None of the values below was calculated or measured; each is a machine-learned estimate of what the named method would yield. Some random noise has been added.

Within the ML-predicted r2SCAN approximation, the interface segregation energy (referenced to the dopant inside the semiconductor, negative if the best interface site attracts it) for NbC on SiGe(110) with substitutional P on the Si site at the interface (remark: an idealized interface) takes the value -1.8 eV.
The ML-predicted r2SCAN data give the best-site segregation energy (interface minus semiconductor interior) for interstitial Pt located at the Si(111)/YGa2 boundary (remark: an idealized interface) as -1.9 eV.
We report the ML-predicted r2SCAN minimum segregation energy (interface minus semiconductor interior, at the most favourable site) for the Al/Si(110) heterointerface hosting an extra O atom between lattice sites (remark: an idealized interface) as -0.9 eV.
[ML-predicted r2SCAN] The segregation energy (best interface site versus semiconductor bulk, negative values favour pile-up) for Mo at an interstitial site at the interface of ZrSi on Si(110) (remark: an idealized interface) is about -2.4 eV.
The minimum segregation energy (interface minus semiconductor interior, at the most favourable site) that ML-predicted r2SCAN assigns to the Ru_i defect at the boundary between Si(001) and a film of amorphous Zr0.9Al0.1O1.95 (remark: an idealized interface; a learned potential made the glass) is about -0.5 eV.
